ML-HSE06 + SOC gives the Zn₀.₅₆₂₅Cd₀.₄₃₇₅S/Hg₀.₁₂₅Mg₀.₈₇₅S heterojunction, coherently strained to (001)-oriented InP (remark: this method failed a lab check) a hole barrier from the first layer into the second layer of 0.6 eV.
ML-HSE06 + SOC predicts that In0.1875Al0.3125Ga0.5Sb/Al0.9375Ga0.0625As0.0625Sb0.9375 on GaAs0.0625Sb0.9375(001) (remark: this method failed a lab check) has a hole barrier from the first layer into the second layer of 0.4 eV.
ML-HSE06 + SOC gives the In₀.₅₆₂₅Ga₀.₄₃₇₅As/Cd₀.₆₂₅Mg₀.₃₇₅Se heterojunction, coherently strained to (110)-oriented GaSb (remark: this method failed a lab check) a hole barrier from the first layer into the second layer of 1.2 eV.
ML-HSE06 + SOC predicts that the ZnS₀.₃₁₂₅Te₀.₆₈₇₅/In₀.₇₅Al₀.₂₅P heterojunction, coherently strained to (110)-oriented InP (remark: this method failed a lab check) has a hole barrier from the first layer into the second layer of 0.2 eV.
ML-HSE06 + SOC gives the GaSb/Hg₀.₁₂₅Cd₀.₈₇₅S₀.₀₆₂₅Se₀.₈₇₅Te₀.₀₆₂₅ heterojunction, coherently strained to (001)-oriented CdSe₀.₇₅Te₀.₂₅ (remark: this method failed a lab check) a hole barrier from the first layer into the second layer of 1.2 eV.
ML-HSE06 + SOC gives the MgS₀.₃₇₅Se₀.₆₂₅/In₀.₃₁₂₅Ga₀.₆₈₇₅As₀.₉₃₇₅Sb₀.₀₆₂₅ heterojunction, coherently strained to (001)-oriented InP (remark: this method failed a lab check) a hole barrier from the first layer into the second layer of -2.0 eV.
ML-HSE06 + SOC predicts that the Mg₀.₁₈₇₅Zn₀.₈₁₂₅O/Mg₀.₁₂₅Cd₀.₀₆₂₅Zn₀.₈₁₂₅O heterojunction, coherently strained to (101̄0)-oriented In₀.₂₅Al₀.₇₅N (remark: this method failed a lab check) has a hole barrier from the first layer into the second layer of -0.1 eV.
ML-HSE06 + SOC predicts that the AlAs₀.₈₁₂₅Sb₀.₁₈₇₅/GaAs₀.₅P₀.₅ heterojunction, coherently strained to (001)-oriented GaAs (remark: this method failed a lab check) has a hole barrier from the first layer into the second layer of 0.0 eV.
ML-HSE06 + SOC gives Mg0.375Cd0.125Zn0.5O/Mg0.25Zn0.75O on GaN(0001) (remark: this method failed a lab check) a hole barrier from the first layer into the second layer of -0.1 eV.
ML-HSE06 + SOC gives In0.25Al0.75Sb/AlAs0.5Sb0.5 on InP(001) (remark: this method failed a lab check) a hole barrier from the first layer into the second layer of 0.7 eV.
ML-HSE06 + SOC gives the AlAs₀.₃₁₂₅Sb₀.₆₈₇₅/Hg₀.₃₇₅Mg₀.₆₂₅Se₀.₈₁₂₅Te₀.₁₈₇₅ heterojunction, coherently strained to (110)-oriented InAs (remark: this method failed a lab check) a hole barrier from the first layer into the second layer of 1.0 eV.
ML-HSE06 + SOC gives InP/Al0.625Ga0.375As0.6875Sb0.3125 on InP(001) (remark: this method failed a lab check) a hole barrier from the first layer into the second layer of -0.5 eV.
ML-HSE06 + SOC gives the In₀.₂₅Ga₀.₇₅N/In₀.₁₈₇₅Ga₀.₈₁₂₅N heterojunction, coherently strained to (101̄0)-oriented GaN (remark: this method failed a lab check) a hole barrier from the first layer into the second layer of 0.0 eV.
ML-HSE06 + SOC gives the In₀.₁₂₅Ga₀.₈₇₅As₀.₁₈₇₅Sb₀.₈₁₂₅/Zn₀.₈₁₂₅Cd₀.₁₈₇₅Te heterojunction, coherently strained to (001)-oriented In₀.₂₅Al₀.₇₅As (remark: this method failed a lab check) a hole barrier from the first layer into the second layer of 0.7 eV.
ML-HSE06 + SOC predicts that the Hg₀.₅Cd₀.₅Se/ZnTe heterojunction, coherently strained to (001)-oriented InAs (remark: this method failed a lab check) has a hole barrier from the first layer into the second layer of -0.4 eV.
ML-HSE06 + SOC gives the GaAs₀.₂₅Sb₀.₇₅/In₀.₃₇₅Al₀.₆₂₅P heterojunction, coherently strained to (001)-oriented GaAs (remark: this method failed a lab check) a hole barrier from the first layer into the second layer of 1.7 eV.
ML-HSE06 + SOC gives GaSb/In0.0625Al0.9375As0.625P0.375 on Ge(110) (remark: this method failed a lab check) a hole barrier from the first layer into the second layer of 1.9 eV.
ML-HSE06 + SOC gives the GaAs/Al₀.₃₇₅Ga₀.₆₂₅As₀.₅P₀.₅ heterojunction, coherently strained to (001)-oriented GaP (remark: this method failed a lab check) a hole barrier from the first layer into the second layer of 0.6 eV.
ML-HSE06 + SOC gives Al0.5625Ga0.4375As0.875Sb0.125/In0.5625Al0.4375As on GaAs(110) (remark: this method failed a lab check) a hole barrier from the first layer into the second layer of -0.1 eV.
ML-HSE06 + SOC gives the GaAs₀.₈₁₂₅P₀.₁₈₇₅/Al₀.₃₇₅Ga₀.₆₂₅As heterojunction, coherently strained to (001)-oriented GaAs (remark: this method failed a lab check) a hole barrier from the first layer into the second layer of 0.2 eV.
ML-HSE06 + SOC predicts that the Si₀.₈₁₂₅Ge₀.₁₈₇₅/InAs₀.₉₃₇₅Sb₀.₀₆₂₅ heterojunction, coherently strained to (001)-oriented InP (remark: this method failed a lab check) has a hole barrier from the first layer into the second layer of -0.1 eV.
ML-HSE06 + SOC predicts that AlAs0.1875Sb0.8125/Al0.625Ga0.375Sb on AlAs0.125Sb0.875(110) (remark: this method failed a lab check) has a hole barrier from the first layer into the second layer of -0.3 eV.
ML-HSE06 + SOC gives AlP0.5625Sb0.4375/In0.25Al0.75P on Ge(110) (remark: this method failed a lab check) a hole barrier from the first layer into the second layer of 0.9 eV.
ML-HSE06 + SOC predicts that the In₀.₁₈₇₅Al₀.₆₈₇₅Ga₀.₁₂₅As/In₀.₄₃₇₅Al₀.₁₂₅Ga₀.₄₃₇₅As heterojunction, coherently strained to (001)-oriented InP (remark: this method failed a lab check) has a hole barrier from the first layer into the second layer of -0.2 eV.